Estimates, from a fitted model

# ML-estimated Debye temperature [K]; ML-estimated formation enthalpy [eV/atom]; ML-estimated thermal conductivity [W/(m K)]; ML-estimated volume per atom [Å³]
NbGeIrRu: 243 -0.47 4.9 14.8
MoS1.9Se0.1: 313 -0.97 47 17.8
AlIn$_{2}$AgTe$_{2}$S$_{3}$: 193 -0.66 0.62 27
PF3: 160 -2.43 1.7 17.5
Li$_{0.88}$Nb$_{3}$O$_{0.79}$S$_{3.21}$: 338 -1.45 5.7 16.1
Sb$_{3}$Rb: 137 -0.23 1.0 39
Nb0.05Ta0.95Fe1.23Te3: 183 -0.32 1.8 24
SnPPd: 273 -0.42 14 18.3
V-Ag-Ir compound VAg$_{2}$Ir$_{7}$: 307 0.00 25 14.6
K$_{2.31}$Rb$_{0.69}$Sb$_{2}$Au$_{3}$: 141 -0.42 0.72 30
V-W compound V$_{0.37}$W$_{0.63}$ (Im$\bar{3}$m): 364 -0.07 120 15.1
La$_{3}$Ni$_{1.96}$Pt$_{0.04}$B$_{2}$N$_{2.9}$: 323 -1.14 15 14.4
SrSnSb: 194 -0.75 10 33
AsBrO$_{2}$F$_{6}$: 193 -1.42 1.2 15.1
TeSi$_{2}$W$_{1.9}$Ge$_{0.1}$: 296 -0.21 7.4 17.7
Mg$_{0.6}$K$_{0.4}$SbO$_{3}$: 437 -2.07 3.5 13.6